All values below are estimates from a machine-learned model of what the named method would give, not calculations or measurements. Some random noise has been added.

The impurity-modified work of separation that estimated r2SCAN assigns to the Au (111)/Sc2O3 (110) junction incorporating 0.83 ML of B (remark: not checked against measurements) is about 1.48 J/m².
The estimated r2SCAN+rVV10 data give the relaxed work of separation (impurity left on the energetically preferred surface) for a layer of Co (0001) on a substrate of ZrSiO4 (100) with 6.3 atoms of B per square nanometre sandwiched between them (remark: this method failed a lab check: a work of adhesion's change between two substrates) as about 1.2 J/m².
Using estimated r2SCAN, we find that the work of separation after relaxation for an interface holding N impurities at 5.4e14 cm⁻² between Pb (111) and B-terminated TaB2 (0001) (remark: not checked against measurements) is 0.8 J/m².
The estimated r2SCAN value of the relaxed separation work for Al (001) in contact with MoSi2 (001) across an interface containing 4.3 atoms of H per square nanometre (remark: not checked against measurements) is 1.4 J/m².
The estimated r2SCAN+rVV10 result for the relaxed work of separation of Mo (110) deposited over 0.64 ML of N on polar orthorhombic hafnia-type HfO2 (100) (remark: this method failed a lab check: a work of adhesion's change between two substrates) is 1.8 J/m².
In the estimated r2SCAN+rVV10 description of the Sn (100)/Sc-terminated ScB2 (0001) interface after the addition of N impurities at 9.0e14 cm⁻² (remark: this method has passed no lab check, and failed one on pairs that react), the relaxed work of adhesion is 2.1 J/m².
For a system consisting of the W (110)/Al2SiO5 (001) interface after the addition of F at a coverage of 1/4 ML (remark: this method failed a lab check: a work of adhesion's change between two substrates), the estimated r2SCAN+rVV10 relaxed work of separation (cost per unit area of detaching the film, with the impurity on the more favourable face) is about 1.7 J/m².
For a film of Cr (110) on TiSi-terminated Ti5Si3 (10-11) with a sheet density of 9.8e14 Cl atoms per cm² at the interface (remark: this method has passed no lab check, and failed one on pairs that react), estimated r2SCAN+rVV10 gives the separation energy per unit area (after relaxation, impurity kept on the side that minimizes the energy) as about 1.2 J/m².
The interfacial work of separation (both surfaces relaxed, impurity retained by the one that binds it more strongly) obtained with estimated r2SCAN for Cu3Au (111) in contact with AlF3 (10-10) across an interface containing an amount of Cl equivalent to 0.45 ML (remark: not checked against measurements) is 0.1 J/m².
The estimated r2SCAN functional places the relaxed work of separation (impurity left on the energetically preferred surface) for a layer of Pb (001) on a substrate of Pd2Si (10-11) with an amount of Ti equivalent to 0.43 ML sandwiched between them (remark: not checked against measurements) at 1.5 J/m².
For an overlayer of Ta (110) on corundum-type Al2O3 (11-20) with 1.3e15 atoms/cm² of O at the buried interface (remark: this method failed a lab check: a work of adhesion's change between two substrates), the estimated r2SCAN+rVV10 interfacial work of separation (both surfaces relaxed, impurity retained by the one that binds it more strongly) is 2.1 J/m².
